Predictions of a model fitted to DFT for possibly hypothetical materials.

Q: What does ML-r2SCAN give for cubic KSr3Ta4O12 (space group Im-3, cubic)?
A: The C_abs/V of a small sphere in water (700–1350 nm) is 9.0 μm²/μm³.

Task: estimate the ML-r2SCAN result for LiBiF6 (space group R-3).
Answer: refractive index n 1.519

Q: What does ML-r2SCAN give for tetragonal Sc3RuRh2 (space group P4/mmm, tetragonal)?
A: The C_abs/V of a small sphere in water (400–700 nm) is 19.5 μm²/μm³.

Q: What does ML-r2SCAN give for orthorhombic SrPd5Sb2 (space group Immm, orthorhombic)?
A: The transverse speed of sound is 1.63 km/s.

Task: estimate the ML-r2SCAN result for tetragonal Zn2Al2Sn (space group I4/mmm, tetragonal).
Answer: spin-orbit-corrected formation energy per atom 0.11 eV/atom

Task: estimate the ML-r2SCAN result for KHV2O6 (space group P1).
Answer: elastic stiffness C13 20 GPa

Task: estimate the ML-r2SCAN result for orthorhombic VAg2Ir3 (space group Cmmm, orthorhombic).
Answer: elastic anisotropy (universal index) 0.64

Q: What does ML-r2SCAN give for trigonal SrCu2P2O8 (space group P3m1, trigonal) (300 K)?
A: The heat-capacity-weighted anharmonic linewidth (% of frequency) is 4.78.